Estimates, from a fitted model

Columns: ML-estimated band gap [electron volts]; ML-estimated rigidity [GPa]; ML-estimated bulk modulus [GPa]
Rb<sub>1.5</sub>Cs<sub>0.5</sub>SiB<sub>4</sub>O<sub>9</sub> (P2<sub>1</sub>, no. 4) | 6.75 31.0 45
ScNbSeN2 | 1.22 70 140
CsTi<sub>1.12</sub>W<sub>0.88</sub>O<sub>6</sub> | 3.17 48.6 90
Cs<sub>2</sub>HfS<sub>3</sub>O<sub>12</sub> | 6.58 17.1 26
Rb2Te0.8Se0.2I6 | 1.38 6.2 14
Fe<sub>4</sub>BrCl<sub>3</sub>O<sub>4</sub> | 2.30 19.6 35
BrCl<sub>5</sub>Cs<sub>2</sub>Sn | 4.16 5.8 11
MgH<sub>18</sub>Br<sub>2</sub>O<sub>9</sub> | 5.86 10.9 23
Al<sub>0.2</sub>Ga<sub>1.8</sub>GeLi<sub>2</sub>S<sub>6</sub> | 3.62 20.8 37
Zn<sub>2</sub>As<sub>0.02</sub>P<sub>0.98</sub>N<sub>3</sub> | 3.80 98 190
Sr<sub>3</sub>In<sub>2</sub>P<sub>4</sub>CO<sub>18</sub> | 5.06 36.9 73
Mg<sub>0.5</sub>In<sub>2.25</sub>Ag<sub>0.2125</sub>Cu<sub>0.0375</sub>Te<sub>4</sub> | 0.81 13.4 29
CuMn1.3Ba0.7GaSe4 | 2.09 21.4 46
Na<sub>2</sub>GaSbTe<sub>4</sub> | 0.88 9.7 22
ZnSe<sub>0.81</sub>O<sub>0.19</sub> | 2.30 29.9 74
Si<sub>0.21</sub>Ge<sub>0.79</sub> | 0.94 55 79